Estimated by a model fitted to DFT

HfMo2 (100) (Fd-3m) with an Y3Ge5 (001) (Fdd2) overlayer was studied in surrogate r²SCAN+rVV10, where its ideal work of separation equals 3.7 J/m². Within surrogate r²SCAN+rVV10, LiPb (11-20) (R-3m) with a ZrSi2 (010) (Cmcm) overlayer is found to have an ideal work of separation of 1.8 J/m². Within surrogate r²SCAN+rVV10, P63/mmc Ru(0001) on Fm-3m Ba2MgWO6(100) (remark: this method failed a lab check: work of separation) is found to have an ideal work of separation of 1.6 J/m². SrSn (111) (Cmcm) with a Pt (110) (Fm-3m) overlayer was studied in surrogate r²SCAN+rVV10, where its ideal work of separation equals 3.4 J/m². Rb2TeCl6 (100) (Fm-3m) with a ZrN (100) (Fm-3m) overlayer was studied in surrogate r²SCAN+rVV10 (remark: this method failed a lab check: work of separation), where its ideal work of separation equals 0.4 J/m². I4/mmm Ca4P2O(001) on Fdd2 Ba3P4(100) was studied in surrogate r²SCAN+rVV10, where its ideal work of separation equals 0.8 J/m². Within surrogate r²SCAN+rVV10, SiC (110) (F-43m) with a ZnTiO3 (0001) (R-3) overlayer is found to have an ideal work of separation of 2 J/m². HfSiO4 (101) (I4_1/amd) with a NbIr3 (100) (Pm-3m) overlayer was studied in surrogate r²SCAN+rVV10 (remark: this method failed a lab check: work of separation), where its ideal work of separation equals 2.2 J/m².